Machine-learning estimates, not calculations

Task: estimate the ML-r²SCAN+rVV10 result for a film of Pd₅B₂(100) (C2/c) on ScGe(001) (Cmcm).
Answer: work of separation W_sep 3.15 J/m2